Predictions of a model fitted to DFT for materials that may not exist (not first-principles results):

When Si16C16HCl [P3m1] is calculated with ML-r²SCAN, the ε_∞ (r2SCAN) is 6.37.
When barium bismuthate [C2/m] is calculated with ML-HSE06, the ε_∞ is 7.11.
We ran ML-r²SCAN and r²SCAN+rVV10 on Al3LaTe6 [Cc] and found that its ε_∞ is 7.37.
When TlC3O3 [Fddd] is calculated with ML-r²SCAN, the ε_∞ is 3.98.